Estimated by a model fitted to DFT

| crystal | theory | work of separation [J/m²] |
|---|---|---|
| Ir3Ge7(110) on hexagonal C(0001) | surrogate r²SCAN+rVV10 | 0.44 |
| Fm-3m RbF(100) on Pnma BaSi2O5(100) | surrogate r²SCAN+rVV10 | 0.51 |